Estimated by a model fitted to DFT

Sr<sub>i</sub> migration in 4H-CSi (space group P6<sub>3</sub>mc, No. 186) (+2 charge state) was studied in ML-predicted r2SCAN, where its migration barrier equals 2.34 eV.

Within ML-r2SCAN, Sr<sub>i</sub> migration in garnet Al<sub>5</sub>O<sub>12</sub>Y<sub>3</sub> (space group Ia-3d, No. 230) (+2 charge state) is found to have a migration barrier of 1.07 eV.

Cd<sub>i</sub> migration in ordered zinc-blende GeSi (space group F-43m, No. 216) (neutral) was studied in ML-r2SCAN, where its migration barrier equals 0.88 eV.